- tetragonal LiZnSiPN$_{4}$ (I$\bar{4}$, no. 82): ML-DFT (r2SCAN) (remark: without LO-TO splitting) highest optical phonon frequency at Γ 1013 1/cm
- monoclinic NaYVWO$_{6}$ (C2/c, no. 15): ML-DFT (r2SCAN) (remark: without LO-TO splitting) highest optical phonon frequency at Γ 777 1/cm
- Pr3Dy9Si8Cl9O28F3 (Fdd2): ML-DFT (r2SCAN) (remark: without LO-TO splitting) highest optical phonon frequency at Γ 1077 1/cm
- AgTcH2Cl8 (P43212): ML-r²SCAN+rVV10 (remark: without LO-TO splitting) highest optical phonon frequency at Γ 1761 1/cm
- monoclinic FrGeCl$_{3}$ (C2/m, no. 12): ML-r²SCAN+rVV10 (remark: without LO-TO splitting) highest optical phonon frequency at Γ 295 1/cm
- orthorhombic BeAlSbTe (Pca2$_{1}$, no. 29): ML-DFT (r2SCAN) (remark: without LO-TO splitting) highest optical phonon frequency at Γ 474 1/cm
- triclinic Y$_{16}$Mo$_{15}$PoO$_{48}$ (P$\bar{1}$, no. 2): ML-r²SCAN+U (remark: without LO-TO splitting) highest optical phonon frequency at Γ 674 1/cm
- double perovskite strontium iron tungstate: ML-r²SCAN+U (remark: without LO-TO splitting) highest optical phonon frequency at Γ 825 1/cm
- Ba3SrCa2Se6 (C2/m): ML-r²SCAN+rVV10 (remark: without LO-TO splitting) highest optical phonon frequency at Γ 202 1/cm
- monoclinic K$_{2}$Sn$_{3}$Mo$_{2}$S$_{10}$ (P2$_{1}$/c, no. 14): ML-r²SCAN+rVV10 (remark: without LO-TO splitting) highest optical phonon frequency at Γ 417 1/cm
- monoclinic HfTeO$_{5}$ (C2/c, no. 15): ML-DFT (r2SCAN) (remark: without LO-TO splitting) highest optical phonon frequency at Γ 868 1/cm
- tetragonal Cs$_{2}$Sn$_{4}$TeI$_{8}$ (I4/m, no. 87): ML-HSEsol (remark: without LO-TO splitting) highest optical phonon frequency at Γ 149 1/cm